Estimates, from a fitted model

Columns: ML-estimated band gap E_g [eV]; ML-estimated mean atomic volume [Å³]
cubic Ru₄Cd₃SrO₁₂ (Im-3), 0.24 11.60
Rb2SnBr5.3I0.7, 2.19 35.7
Sm₂Sn₁.₉₈Ru₀.₀₂O₇, 4.27 13.08
orthorhombic Sr₃BaTe₄ (Cmmm), 3.32 38.1
TlAs5, 0.92 25.3
AgGaO₀.₄S₁.₆, 2.56 19.74
NbCaNS₂, 1.42 18.01
Bi₁₃K₉Se₂₄, 0.82 30.5
Sc₀.₀₅Sr₀.₉₅Se, 3.68 29.8
Sb₀.₉₄P₃.₀₆, 0.45 21.6
Eu2GeO4, 2.32 15.55
KMg4Sb2.97Bi0.03O12, 4.07 11.98
MgIn₂MnS₅, 2.07 21.6
ScTlGeSe4, 1.39 26.5
Eu₀.₄Yb₀.₆V₂BiO₈, 2.84 13.86
Sr₁₃Si₆Sn₈P₂₂, 1.44 25.1
trigonal Sr₀.₇₅Ba₀.₂₅LiAlF₆ (P-31c), 11.35 12.70
BeAg2GeSe4, 2.00 22.6
Cu₂AlH₇, 3.31 9.32
SnCdSrS₄, 2.63 25.8
ZnMo3Se4, 1.08 20.9
Ca₁₂TeBr₁₈O₅, 4.45 27.0
Li2CdZrS4 (Pmn21), 3.02 22.0
NaIn0.91Fe0.09O2, 3.03 12.15